Estimates for ideal, clean interfaces

| Crystal | Theory | Remark | Work of separation (WoS) [J/m²] |
|---|---|---|---|
| orthorhombic BaZnOS(010) with a cubic TaC(100) overlayer | ML-estimated r2SCAN+rVV10 | this method failed a lab check: work of separation | 0.69 |
| C2/m Ni3Sn4(001) on I4/mcm Ta2B(001) | ML-estimated r2SCAN+rVV10 | - | 3.78 |
| Pnma MoGe2(001) on Pnma Ni2Ge(100) | ML-estimated r2SCAN+rVV10 | - | 2.87 |
| hexagonal BaAg₅(10-10) with a hexagonal Ru(0001) overlayer | ML-estimated r2SCAN+rVV10 | - | 2.55 |